At the ML-r²SCAN+rVV10 with HSE06 band edges level, a Nb-for-Hf substitution in hafnium tin selenide Hf3Sn2Se8 in C2/m, no. 12 (remark: further charges may be stable) shows an E_CBM - E(-/0) of 0.27 eV.

According to ML-r²SCAN+rVV10 with HSE06 band edges, a N-for-S substitution in ordered Cd0.2Zn0.8Te0.8S0.2 in Imm2, no. 44 (remark: further charges may be stable) has an E_CBM - E(-/0) of 2.00 eV.

According to ML-HSE06, the H interstitial in CsSeCN in Pnma, no. 62 (remark: further charges may be stable) has an E_CBM - E(-/0) of 2.52 eV.

At the ML-r²SCAN with HSE06 band edges level, a Te-for-N substitution in strontium magnesium titanium nitride SrMg3TiN4 in I4_1/a, no. 88 (remark: further charges may be stable) shows an E_CBM - E(-/0) of 0.43 eV.

According to ML-HSE06, a Nb-for-Zn substitution in zinc sulfide ZnS in P3m1, no. 156 (remark: further charges may be stable) has an E_CBM - E(-/0) of 0.17 eV.

According to ML-HSE06, a Si-for-P substitution in aluminum phosphide AlP in F-43m, no. 216 (remark: further charges may be stable) has an E_CBM - E(-/0) of 1.47 eV.

At the ML-DD-RSH-CAM level, F on O's site in ScAlTeO6 in P-31c (remark: further charges may be stable) shows an E_CBM - E(-/0) of 2.00 eV.

At the ML-HSE06 level, a Mg-for-Cu substitution in erbium copper sulfide ErCuS2 in Pnma, no. 62 (remark: further charges may be stable; 4f levels left out) shows an E_CBM - E(-/0) of 0.01 eV.

At the ML-r²SCAN+rVV10 with HSE06 band edges level, a Na-for-Ba substitution in Cu2BaGeSe4 in P3_121, no. 152 (remark: further charges may be stable) shows an E_CBM - E(-/0) of 1.60 eV.

According to ML-HSE06, a N-for-O substitution in strontium zinc oxide SrZn3O4 in Cm, no. 8 (remark: further charges may be stable) has an E_CBM - E(-/0) of 1.10 eV.

At the ML-r²SCAN with HSE06 band edges level, a Li-for-Zn substitution in zinc titanium oxide ZnTiO3 in R3c, no. 161 (remark: further charges may be stable) shows an E_CBM - E(-/0) of 3.94 eV.

At the ML-r²SCAN+rVV10 with HSE06 band edges level, antisite Se on the Cd sublattice in ordered Mg0.5Cd0.5Se in R3m, no. 160 (remark: further charges may be stable) shows an E_CBM - E(-/0) of 0.47 eV.

At the ML-r²SCAN with HSE06 band edges level, a Ni-for-Ga substitution in Ga2ZnSiAs4 in I-42m, no. 121 (remark: further charges may be stable) shows an E_CBM - E(-/0) of 1.36 eV.

At the ML-r²SCAN with HSE06 band edges level, a Cr-for-Y substitution in barium yttrium silver selenide Ba2YAg5Se6 in C2/m, no. 12 (remark: further charges may be stable) shows an E_CBM - E(-/0) of 1.18 eV.

At the ML-HSE06 level, Sn vacancy in SnP2 in Pbam (remark: further charges may be stable) shows an E_CBM - E(-/0) of 0.40 eV.

At the ML-HSE06 level, a Mg-for-Ga substitution in Ga4GeO8 in C2/m, no. 12 (remark: further charges may be stable) shows an E_CBM - E(-/0) of 3.13 eV.

According to ML-r²SCAN+rVV10 with HSE06 band edges, a vacant Ba site in Ba3P2S8 in P-3m1, no. 164 (remark: further charges may be stable) has an E_CBM - E(-/0) of 2.52 eV.

According to ML-HSE06, a Nb-for-Sn substitution in tin sulfide SnS2 in P-3m1, no. 164 (remark: further charges may be stable) has an E_CBM - E(-/0) of 0.21 eV.

According to ML-DD-RSH-CAM, a W-for-Ta substitution in gallium tantalum oxide GaTaO4 in P2/c, no. 13 (remark: further charges may be stable) has an E_CBM - E(-/0) of 1.13 eV.

According to ML-DD-RSH-CAM, a vacant O site in KBa4B3O9 in Ama2, no. 40 (remark: further charges may be stable) has an E_CBM - E(-/0) of 0.93 eV.

According to ML-r²SCAN with HSE06 band edges, antisite Al on the Ni sublattice in NiAl2O7B2 in R-3c, no. 167 (remark: further charges may be stable) has an E_CBM - E(-/0) of 0.64 eV.

At the ML-HSE06 level, a Sr-for-In substitution in barium indium telluride BaIn2Te4 in I-4, no. 82 (remark: further charges may be stable) shows an E_CBM - E(-/0) of 1.55 eV.

At the ML-HSE06 level, antisite Se on the Zn sublattice in Zn3SSe2 in Cc, no. 9 (remark: further charges may be stable) shows an E_CBM - E(-/0) of 0.76 eV.

At the ML-HSE06 level, an O-for-Te substitution in MgCu2GeTe4 in I-42m, no. 121 (remark: further charges may be stable) shows an E_CBM - E(-/0) of 0.14 eV.